* Ar3TePb (P4/m), at 300 K: ML-r2SCAN+rVV10 phonon thermal conductivity of the isotopically pure crystal 0.62 W/(m·K)
* Ca8Cr3TlV4O24 (P-1): ML-r2SCAN+U (remark: without LO-TO splitting) ω_max(Γ) 807 cm-1
* Hf2Pd (I4/mmm), (111) surface: ML-RPBE DFT-RPBE adsorption energy E_ads of H -0.76 eV
* amorphous Ti76Pb24 oxide: ML-r2SCAN+rVV10 (remark: a learned potential made the glass) formation energy -2.97 eV per atom